Neural-network predictions for materials that may not exist (not simulated directly).

- CaCu3Si2O8 in #5: ML-r²SCAN heat of formation -2.10 eV per atom
- CuPd2Mo in #123: ML-r²SCAN heat of formation -0.05 eV per atom
- Nb3C2N in P-3m1: ML-r²SCAN heat of formation -0.85 eV per atom
- Rh8RuScMg in #63: ML-r²SCAN heat of formation -0.30 eV per atom